Estimated by a model fitted to DFT

{"formula": "SiGe, ordered as zinc blende (the real alloy is random)", "case": "Sr_Ge substitution next to interstitial H", "xc": "ML-HSE06", "binding energy (positive if they attract) (Fermi level at the conduction band's bottom) [eV]": 0.31}
{"formula": "diamond cubic Si", "sg": "Fd-3m", "case": "complex of substitutional Se on the Si site and the Sb-on-Si substitution at nearest-neighbour separation", "xc": "surrogate HSE06", "binding energy associated with Sb_Si(+1) + Se_Si(+1) → Sb_Si–Se_Si(+2) [eV]": -0.23}
{"formula": "β-Si3N4", "case": "Li on Si's site next to Mg on Si's site", "xc": "surrogate HSE06", "neutral-state association energy [eV]": 1.73}
{"formula": "zinc-blende AlAs", "case": "complex of a Mg atom occupying an Al site and P in place of one Al atom", "xc": "surrogate HSE06", "energy lowering upon pairing, Mg_Al(-1) + P_Al(0) → Mg_Al–P_Al(-1) [eV]": 0.2}
{"formula": "anatase TiO2", "case": "F interstitial beside Mg in place of one Ti atom", "xc": "surrogate HSE06", "binding energy of the pair in charge state -3 [eV]": 0.09}
{"formula": "rutile GeO2", "case": "As-on-Ge substitution as a nearest neighbour of Na at an interstitial site", "xc": "surrogate HSE06", "remark": "shallow levels aren't counted", "energy of the +2/0 transition below the conduction band bottom [eV]": 0.68}
{"formula": "β-Ga2O3", "case": "complex of substitutional P on the Ga sublattice and interstitial H", "xc": "ML-estimated HSE06", "remark": "shallow levels aren't counted", "ε(+3/+1) measured down from the conduction band edge [eV]": 1.14}
{"formula": "SiO2", "case": "-2 state of S_O–V_O pair, α-quartz", "xc": "surrogate r2SCAN", "hopping barrier for long-range diffusion [eV]": 5.02}
{"formula": "h-BN", "sg": "P63/mmc", "case": "Mg on B's site next to interstitial Ni", "xc": "estimated HSE06", "remark": "shallow levels aren't counted", "thermodynamic charge transition level (+1/0) from the valence band [eV]": 1.93}
{"formula": "4H-SiC", "case": "substitutional C on the Si site in the first coordination shell of Ti occupying one Si site", "xc": "ML-estimated HSE06", "charge-neutral pair binding energy [eV]": 0.07}
{"formula": "sinoite (Si2N2O)", "case": "nearest-neighbour configuration of In occupying one Si site and P occupying one N site", "xc": "ML-HSE06", "remark": "shallow levels aren't counted", "ε(+1/0) referenced to the valence band edge [eV]": 1.54}
{"formula": "Hf0.5Zr0.5O2 in hafnia's polar orthorhombic form, with Hf and Zr in alternate (001) planes", "case": "nearest-neighbour pair of substitutional Zn on the Hf site and O substituting for Zr", "xc": "ML-predicted HSE06", "remark": "shallow levels aren't counted", "-3/-4 level below the conduction band minimum [eV]": 2.08}